Learned estimates of DFT results (not calculations)

When Cr(VO)2(ClO4)2 in P21/c, no. 14 is calculated with ML-r2SCAN+U shifted to the HSE06 gap, the index of refraction at 589 nm is 2.18.